The following values are all machine-learning estimates of the named functional's results, rather than calculations or measurements. Some random noise has been added.

The estimated r2SCAN data give the best-site segregation energy for the La5Si3/Si(001) interface with substitutional As on the Si site (remark: an idealized interface) as about -1.5 eV.
In the case of a single vanadium interstitial located at the Ge(111)/Sc (hcp) boundary (remark: an idealized interface), the energy of segregation (dopant at the optimal interface site minus dopant in the semiconductor) from estimated r2SCAN is -2.3 eV.
Applied to an interstitial O atom at the interface of IrSn on Si(001) (remark: an idealized interface), estimated r2SCAN gives the best-site segregation energy (interface minus semiconductor interior) as -0.91 eV.
In this work, the bulk-to-interface transfer energy (dopant energy at the best interface site minus that in the semiconductor) for the Mn interstitial at the Si(110) face beneath a layer of YIn3 (relaxed from COD 1539399) (remark: an idealized interface) at the estimated r2SCAN level is -1.2 eV.
